All values below are estimates from a machine-learned model of what the named method would give, not calculations or measurements. Some random noise has been added.

Using estimated DFT-HSE06, we find that the pairing energy for neutral pair from neutral constituents (positive if bound) for the Cr-Fe pair (Cr(Si)–Fe(Ge)) in zinc-blende GeSi (ordered alloy) is 1.6 eV.
Entry for the vacancy-centred TeInV cluster in diamond cubic Si (remark: all defects neutral): estimated DFT-HSE06 total binding energy = 4.9 eV.
When Au(111) on RuO2(110) (rutile structure) with 1.0e15 atoms/cm² of O between them (remark: this method has passed no lab check, and failed one on pairs that react) is treated with estimated r2SCAN+rVV10, the interfacial work of separation (both surfaces relaxed, impurity retained by the one that binds it more strongly) is 0.9 J m-2.
Estimated DFT-HSE06 predicts the complex binding energy (positive = bound) for neutral defects for the sodium–chlorine complex (Na<sub>i</sub>–Cl<sub>S</sub>) in tungstenite (WS<sub>2</sub>) (P6<sub>3</sub>/mmc) to be about 0.75 eV.
Here the interfacial work of separation for the Ag(001)/Al-terminated Ti2AlN(0001) (211 MAX structure) interface with F at a dose of 6.5e14 cm^-2 (remark: not checked against measurements) is given by estimated DFT-r2SCAN as 0.70 J m-2.
Going by estimated DFT-HSE06, the interstitial trapping energy (energy before capture minus energy after, neutral charge states throughout) for one Ni atom in an interstitial position trapped by a vacancy with one As on neighbouring lattice sites in diamond cubic Si (Fd-3m) should be 3.46 eV.
The estimated DFT-r2SCAN data give the segregation energy (energy change on moving the dopant from inside the semiconductor to its most stable interface site) for one N atom in an interstitial position at the buried interface of HfN-covered Si(110) (remark: an idealized interface) as about -2.1 eV.
Estimated DFT-HSE06 puts the pairing energy (neutral pair from neutral constituents, energy cost of separating the pair) for W_Zn-B_i in zinc telluride ZnTe (F-43m) at 2.5 eV.
With the estimated DFT-HSE06 functional, the binding energy (positive if they attract) (between neutral defects) for substitutional sodium paired with substitutional gold (Na_Ge–Au_Ge) in diamond-cubic Ge works out to about 1.7 eV.
If you need the interfacial work of separation (both surfaces relaxed, impurity retained by the one that binds it more strongly) for a film of Cr(110) on VSi-terminated V3Si(001) (A15 structure) with 1.3e15 atoms/cm² of C at the interface (remark: not checked against measurements), estimated DFT-r2SCAN gives about 4.24 J m-2.
Evaluating the association energy for neutral defects (energy released on pairing) for the titanium-boron pair (Ti_i–B_In) in zincblende indium phosphide with estimated DFT-HSE06 gives 0.8 eV.
The short answer is that the estimated DFT-HSE06 interstitial trapping energy for the complex formed when an extra H atom between lattice sites joins a vacancy whose nearest neighbours include one N in diamond-cubic Ge (Fd-3m) (remark: all defects neutral) is 2.5 eV.
